Approximate values: calculated results with some random noise added.

Evaluating the migration energy for two-dimensional diffusion in the (0 0 1) plane for Si migration by the interstitial mechanism in InGaAs2 (P-4m2, ordered zinc-blende, charge +2) with approximate r2SCAN meta-GGA gives about 0.87 eV.
The approximate HSE06 hybrid DFT value of the dopant energy at the interface relative to that in bulk AlAs for AlAs on (001) GaAs with Te substitution for As at the interface (1.56×10¹⁴ per cm²) is 0.03 eV.
We report the approximate HSE06 hybrid DFT (0/-) acceptor level above the valence band for Ga on Si's site next to Sn on Si's site in alpha-quartz SiO2 (P3221) as 1.80 eV.
Going by approximate HSE06 hybrid DFT, the E<sub>bind</sub> (positive means attraction) for (Mg<sub>Si</sub>-P<sub>Si</sub>) (q = -3) from Mg<sub>Si</sub> (q = -2) + P<sub>Si</sub> (q = -1) for a Mg<sub>Si</sub>-P<sub>Si</sub> pair in low quartz (SiO<sub>2</sub>) (remark: the host may rearrange around Mg_Si–P_Si(-3); Mg_Si–P_Si(-3) may not be converged) should be -0.07 eV.
Evaluating the valence band offset E<sub>v</sub>(AlAs<sub>0.8125</sub>P<sub>0.1875</sub>) − E<sub>v</sub>(GaAs) for the AlP<sub>0.1875</sub>As<sub>0.8125</sub>/GaAs heterojunction, (001) orientation, at the in-plane lattice constant of AlAs<sub>0.5625</sub>P<sub>0.4375</sub> with approximate HSE06 + spin-orbit coupling gives about -0.89 eV.
The approximate r2SCAN meta-GGA data give the ΔE relative to the closest pair (lowest found, q = +1, d = 4.01 Å) for a C<sub>Ge</sub>-Sb<sub>Ge</sub> pair in Ge as about -0.32 eV.
Next is a Hf<sub>Ga</sub>-O<sub>i</sub> pair in beta-Ga<sub>2</sub>O<sub>3</sub>, where approximate PBE0 puts the (2+/+) double donor level above the valence band at about 1.59 eV.
System: Se in place of As at the interface of AlAs on GaAs(001) (1.56×10¹⁴ per cm²); functional: approximate HSE06 hybrid DFT; dopant energy at the interface relative to that in bulk AlAs: 0.11 eV.
For a C<sub>O</sub>-Hf<sub>Ga</sub> pair in monoclinic Ga<sub>2</sub>O<sub>3</sub> (remark: the host may rearrange around C_O–Hf_Ga(+2)), the (2+/+) double donor level above the valence band expected from approximate HSE06 hybrid DFT is 2.07 eV.
Going by approximate r2SCAN with HSE06 band edges, the hole injection barrier for the PdAs<sub>2</sub>/InAlP<sub>2</sub>(001) metal-semiconductor junction (remark: this method failed its lab check) should be 1.37 eV.
When a B<sub>Si</sub>-Pt<sub>Si</sub> pair in Si is treated with approximate HSE06 hybrid DFT, the E<sub>bind</sub> (positive means attraction) for E<sub>F</sub> = E<sub>v</sub> + E<sub>g</sub>/2 is 0.26 eV.
Our approximate PBE0 estimate of the (+/-) transition level above the valence band for Si<sub>Y</sub> in cubic Y<sub>2</sub>O<sub>3</sub> (Ia-3) is about 4.95 eV.
Next is a Ge<sub>Ga</sub>-Sn<sub>Ga</sub> pair in GaN (remark: at or just beyond a band edge in HSE06), where approximate HSE06 hybrid DFT puts the (2+/0) transition level below the conduction band at -0.24 eV.
Question: For In<sub>0.5</sub>Al<sub>0.5</sub>P on (001) In<sub>0.5</sub>Ga<sub>0.5</sub>P with Bi substitution for P at the interface (1.55×10¹⁴ per cm²), what is the energy on the P site in the first atomic layer of In<sub>0.5</sub>Ga<sub>0.5</sub>P relative to the main interface site in approximate HSE06 hybrid DFT? Answer: about 0.1 eV.
In this work, the conduction band offset E<sub>c</sub>(SnTe) − E<sub>c</sub>(BaS<sub>3</sub>) for cubic SnTe(100) on tetragonal BaS<sub>3</sub>(001) at the approximate r2SCAN+rVV10 with HSE06 band edges level is -0.28 eV.
